Estimates for ideal, clean interfaces

ML-estimated r2SCAN+rVV10 run on CuAl₂(101) deposited on RuB₂(100) finished: work of separation (WoS) = 3.3 J/m2
ML-estimated r2SCAN+rVV10 run on Ba₂ZnN₂(101) deposited on CaIn₂P₂(0001) finished: work of separation (WoS) = 1 J/m2
ML-estimated r2SCAN+rVV10 run on CuMnAs(100) deposited on hexagonal C(0001) finished: work of separation (WoS) = 0.4 J/m2
ML-estimated r2SCAN+rVV10 run on HfRu(100) deposited on MgF₂(100) (remark: this method failed a lab check: work of separation) finished: work of separation (WoS) = 1 J/m2
ML-estimated r2SCAN+rVV10 run on P63/mmc Ti(0001) on Pm-3m TbMg(100) finished: work of separation (WoS) = 2.9 J/m2
ML-estimated r2SCAN+rVV10 run on Sc₃InN(111) deposited on WB(001) finished: work of separation (WoS) = 3.9 J/m2
ML-estimated r2SCAN+rVV10 run on SrCaGe(001) deposited on AgLaOS(001) finished: work of separation (WoS) = 2 J/m2
ML-estimated r2SCAN+rVV10 run on PtSe₂(0001) deposited on WN(0001) finished: work of separation (WoS) = 2 J/m2
ML-estimated r2SCAN+rVV10 run on R-3m B13C2(01-12) on I-42d MgSiAs2(100) (remark: this method failed a lab check: work of separation) finished: work of separation (WoS) = 2.9 J/m2
ML-estimated r2SCAN+rVV10 run on PtAl(100) deposited on YB₄(001) finished: work of separation (WoS) = 3 J/m2
ML-estimated r2SCAN+rVV10 run on WSi₂(001) deposited on ScAlN₂(010) [wurtzite (10-10)] (remark: this method failed a lab check: work of separation) finished: work of separation (WoS) = 2.6 J/m2
ML-estimated r2SCAN+rVV10 run on BeO(112̄0) deposited on cubic CdSe(110) finished: work of separation (WoS) = 0.2 J/m2
ML-estimated r2SCAN+rVV10 run on TaNi₂(001) deposited on TiAlN₂(001) [rock salt (100)] finished: work of separation (WoS) = 3.3 J/m2
ML-estimated r2SCAN+rVV10 run on HfRu(110) deposited on BaO₂(001) (remark: this method failed a lab check: work of separation) finished: work of separation (WoS) = 4.7 J/m2
ML-estimated r2SCAN+rVV10 run on interface between Ni(111) and CaTiO₃(001) (remark: this method failed a lab check: a work of adhesion's change between two substrates) finished: interfacial cleavage energy = 1.3 J/m2
ML-estimated r2SCAN+rVV10 run on MoP(101̄1) deposited on YNiSb(110) (remark: this method failed a lab check: work of separation) finished: work of separation (WoS) = 2.7 J/m2